Estimates from a network trained on simulations for possibly hypothetical materials (not calculations).

[ML-r²SCAN] YGaSi₆C₆N₂ [P2₁/c]: estimated band gap = 1.96 eV
[ML-r²SCANh] LiBeP [F4̄3m]: energy of formation = -0.63 eV per atom
[ML-DD-RSH-CAM] CaYScO₄ [Pnma], Mn_Sc (remark: further charges may be stable): transition level above valence band (+1/0) = 1.97 eV
[ML-r²SCAN+rVV10] GaInO2 [P63/mmc], (21-30) surface: surface energy = 0.93 J/m²
[ML-r²SCAN+rVV10 with HSE06 band edges] Al₃Sc (111) on baddeleyite-type HfO₂ (1̄11): electron barrier = 1.58 eV
[ML-r²SCAN] Li₄CrO₄ [Cmcm]: electronic permittivity by r2SCAN = 3.46
[ML-HSE06] LaY₈Sc₃As₁₂ [Cmm2]: estimated band gap = 0.00 eV
[ML-r²SCAN+U] HfTiVO6 [P42nm]: energy of formation = -3.19 eV per atom
[ML-r²SCAN+U+rVV10] Cu₂Sc₂O₅ [P2₁/m]: mean electron mass = 4.6 electron masses
[ML-r²SCAN+rVV10] amorphous tellurium tin yttrium oxide (Sn/(Te+Sn+Y) = 0.34, Y/(Te+Sn+Y) = 0.14) (remark: a learned potential made the glass): Young's modulus = 67 GPa
[ML-r²SCAN] Mg₁₂Sc₃In₉Se₂S₂₈ [R3̄m]: mean lattice thermal conductivity with one isotope of each element at 300 K by the Boltzmann equation in r2SCAN = 4.3 W/(m K)
[ML-r²SCAN+rVV10] trigonal MgAl₂C₂ (0001) on a monoclinic BiVO₄ (111̄) substrate (remark: this method failed a lab check): work of separation = 1.09 J/m²
[ML-r²SCAN] Y₂Ni₂In(201) [P4/mbm]: adsorption energy of O by r2SCAN = -2.09 eV
[ML-r²SCAN+rVV10] cubic NaBr (110) on a layered LiNbO₂ (0001) substrate (remark: this method failed a lab check): work of separation = 0.62 J/m²
[ML-r²SCAN with HSE06 band edges] TlSiP3 [Pnma], Tl vacancy (remark: further charges may be stable): transition level above valence band (0/-1) = 0.00 eV
[ML-r²SCAN+rVV10] double-layer Mg₂Ga₂Se₅ (remark: this method failed a lab check): work of separation = 0.250 J/m²
[ML-r²SCAN with HSE06's shift] amorphous YHfON (30.6 at.% Y, 11.9 at.% Hf, 33.4 at.% O and 24.2 at.% N) (remark: a learned potential made the glass; this method failed a lab check): estimated Tauc gap = 3.27 eV
[ML-r²SCAN+rVV10] Pd (111) on Ta₂Si (112) (remark: this method failed a lab check): work of separation = 4.83 J/m²
[ML-GGA-PBEsol] GdTmO₃ [Pnma]: static permittivity = 33.0
[ML-HSE06 with spin–orbit coupling] InAs/In0.375Al0.5Ga0.125As on In0.375Al0.625As(001) (remark: this method failed a lab check): hole barrier from the first layer into the second = 0.45 eV
[ML-G0W0 with spin-orbit coupling] ZnPtTeO₆ [P312]: estimated band gap = 3.44 eV
[ML-r²SCAN] InHf₈O [R3̄m]: bulk modulus = 124 GPa
[ML-HSE06 with spin–orbit coupling] Si₁₋ₓGeₓ (x = 0.5)/InₓAl₁₋ₓP (x = 0.25) heterojunction, pseudomorphic on Ge(001) (remark: this method failed a lab check): electron barrier from the first layer into the second = 0.10 eV
[ML-HSE06] ZrLi₃P₄O₁₂·4H₂O [Imm2]: estimated band gap = 2.70 eV